Machine-learning estimates, not calculations

Compound; Method; Ideal work of separation (W_sep) [J/m²]
Pn-3m Ag2O (100) covered by R-3 MgPSe3 (0001); surrogate r2SCAN+rVV10; 0.68
P21 Te2O5(001) on P212121 BaSiO3(001); surrogate r2SCAN+rVV10; 0.92